# Estimates from a network trained on simulations for possibly hypothetical materials

When neutral Va_{Cd} in CdSe2O5 (C2/c) (Cd-rich regime) is calculated with ML-r²SCAN, the defect formation energy is 5.69 eV.

When Rb3Hg2Cl2F5 (I4/mmm) is calculated with ML-r²SCAN, the estimated bandgap energy is 1.95 eV.

When an intermetallic Ru3Mn(10-14) slab (R-3c) is calculated with ML-r²SCAN, the vacuum work function is 4.44 eV.

When Ag_{Tl} in silver scandium thallium oxide (Ag2ScTlO4) (P-3m1) is calculated with ML-r2SCAN with HSE06 band edges (remark: further charges may be stable), the E(+/0) - E_VBM is 0.52 eV.

We ran ML-r²SCAN on neutral Va_{Ga} in lanthanum nickel gallium germanide (LaNiGa2Ge) (Imm2) (Ga-rich regime) and found that its defect formation energy is 1.32 eV.

We ran ML-r²SCAN on Lu4Ta12O35S (Cm) and found that its formation energy per atom is -3.21 eV per atom.

We ran ML-r2SCAN with HSE06 band edges on F_{O} in Y18Nb2Po3Ge4O48 (R-3) (remark: further charges may be stable) and found that its E(0/−) - E_VBM is 1.72 eV.

We ran ML-r2SCAN+rVV10 on the Nb2PtS6 bilayer (remark: this method failed a lab check) and found that its work of adhesion (W_ad) is 0.352 J/m².

When a dilute Mg solute in Ge (R-3m) is calculated with ML-r2SCAN+rVV10, the solution energy relative to the elemental solute is 0.74 eV.

When an orthorhombic Bi2S3(100)/tetragonal CuGaTe2(110) heterostructure is calculated with ML-r2SCAN+rVV10 with HSE06 band edges, the valence-band edge of Bi2S3 above that of CuGaTe2 is -1.69 eV.

When Zr4TeH6Pb2O8 (P-1) is calculated with ML-r²SCAN (remark: without LO-TO splitting), the highest Γ-point phonon frequency is 2486 cm^-1.

When samarium molybdenum oxide (Sm7Mo7O30) (P-1) is calculated with ML-r2SCAN+U, the shear modulus G is 48.7 GPa.

When Na3SI (Pnma) is calculated with ML-r2SCAN+rVV10, the electron effective mass is 0.29 m₀.

When an intermetallic ScFeRu2(331) slab (Fm-3m) is calculated with ML-r²SCAN, the vacuum work function is 3.89 eV.

We ran ML-r2SCAN+rVV10 with HSE06 band edges on an orthorhombic SrZrO3(010)/trigonal Pr2O3(0001) heterostructure (remark: 4f levels left out) and found that its valence-band edge of SrZrO3 above that of Pr2O3 is -0.39 eV.

We ran ML-r²SCAN on an amorphous SiO2/HfO2 stack with an oxide layer whose cations are 75% magnesium and 25% tungsten (remark: a learned potential made the glass; this method failed a lab check; the HfO2 is largely crystalline) and found that its gate threshold voltage shift is -0.258 V.

We ran ML-r2SCAN+rVV10 on ZrTiGe2Se6 (P312) and found that its bulk modulus is 29.4 GPa.

When intermetallic V2NiCu9 (Pbam) is calculated with ML-r²SCAN, the formation energy per atom is 0.03 eV per atom.

When a-Si–Ta–O–N (28.3 at.% Si, 5.4 at.% Ta, 59 at.% O and 7.3 at.% N) is calculated with an ML model of a learned potential, the density is 3.14 g/cm^3.

When sodium gold carbide (Na2AuC2) (P-3m1) is calculated with ML-r²SCAN, the high-frequency dielectric constant ε_∞ is 6.62.

We ran ML-r²SCAN on the (001) surface of Sr4ZnO (Cmcm) and found that its vacuum work function is 2.64 eV.

When the Cd0.375Mg0.625Se0.0625Te0.9375–CdMgTe (Cd fraction 0.8125) heterointerface (substrate: CdTe(001)) is calculated with ML-HSE06 with spin–orbit coupling (remark: this method failed a lab check), the valence-band edge of Cd0.375Mg0.625Se0.0625Te0.9375 above that of Cd0.8125Mg0.1875Te is -0.28 eV.

When an amorphous SiO2/HfO2 stack with an oxide layer whose cations are 75% palladium and 25% zirconium is calculated with ML-r²SCAN (remark: a learned potential made the glass; this method failed a lab check; the HfO2 is largely crystalline), the gate threshold voltage shift is -0.368 V.

When intermetallic Ba3Ca12Mg2 (P-62m) is calculated with ML-r²SCAN, the Drude plasma energy ħΩ_p is 1.64 eV.